Rough figures, taken from calculations and perturbed at random.

In approximate r2SCAN, the segregation energy (from the interior of Ge) associated with the Ge/Si(001) heterostructure with an interfacial Ge or Si atom replaced by C (at a coverage of 0.84 × 10¹⁴ atoms cm⁻²) is -0.4 eV.
The approximate HSE06 result for the binding energy (positive if they attract) (N_P(0) + H_i(+1) → N_P–H_i(+1)) of the $\mathrm{N_{P}}$-$\mathrm{H_{i}}$ complex in zinc-blende GaP is 0.8 eV.
For reference, the approximate HSE06 migration barrier (along [0 0 1]) for K migration by the interstitial mechanism in ZrSiO4 (I41/amd, zircon-type, charge +1) is about 0.46 eV.
Our approximate HSE06 estimate of the migration barrier (within the (0 0 1) plane) for vacancy-mediated P diffusion on the Si sublattice in SiC (#186, 4H, 1+ charge state) (remark: The program warned of excitonic_instability at the lowest form or on the highest hop, so an electronic state may not be the lowest; At the highest saddle the closed shell isn't the lowest electronic state; If the spin changes on the way, to 2 unpaired electrons, the barrier in r2SCAN could be as low as 5.53 eV; If the spin changes on the way, to 2 unpaired electrons, the barrier in HSE06 could be as low as 6.24 eV) is 7.22 eV.
Based on approximate r2SCAN+rVV10 with HSE06 band edges, the conduction offset (film less substrate) for Pnma Ca2Ge(011) on R-3c LaAlO3(11-20) is estimated at -0.04 eV.
Approximate r2SCAN+rVV10 with HSE06 band edges | P6$_3$/mmc MnTe(10$\bar{1}$0) covered by I4/mcm TlInSe$_2$(100) | valence offset (film less substrate) | about -0.42 eV
Method: approximate r2SCAN with HSE06 band edges; property: hole barrier; structure: a PdSi contact on Si(001), with segregated Zr (remark: this method failed its lab check); value: about 1.3 eV.
We report the approximate PBE0 metastable transition level above valence band (+1/0) for the $\mathrm{Al_{Si}}$-$\mathrm{Y_{Hf}}$ complex in zircon-type HfSiO$_4$ (remark: the host may rearrange around Al_Si–Y_Hf(+1)) as about 0.4 eV.
